Ga5NbRu4 [P4/mmm, #123] by ML-r2SCAN => plasma frequency 5.40 eV